* CrTeSeS (#11): ML-r2SCAN+rVV10 elastic constant (C66) 16.2 GPa
* InAsSe3S (#1): ML-r2SCAN+rVV10 elastic constant (C66) 12.7 GPa
* Ba7MgP16Pd16 (#28): ML-DFT-r2SCAN elastic constant (C66) 36.0 GPa
* CaLaIn6 (#12): ML-DFT-r2SCAN elastic constant (C66) 25.6 GPa